# Surrogate-model predictions for materials that may not exist (not simulated directly)

When a Sc (0001)/La2O3 (0001) (A-type sesquioxide type) stack is calculated with ML-r2SCAN+rVV10 with HSE06 band edges, the n-SBH is 0.76 eV.